Estimates, from a fitted model

For each compound: ML-estimated bandgap [eV]; ML-estimated thermal conductivity [W/(cm K)]
SbNOF8 is 5.0 0.0093
Bi1.24Sb0.76Se3 is 0.78 0.0062
LiMgP0.9V0.1O4 is 4.4 0.0372
Na2MgSn3S8 (No. 227) is 2.2 0.0138
NaPrSe4 is 1.6 0.0107
Al0.49In0.51N is 2.8 0.271
ZnOP0.045As0.015 is 3.3 0.095
In2SiPbSe6 is 1.8 0.0053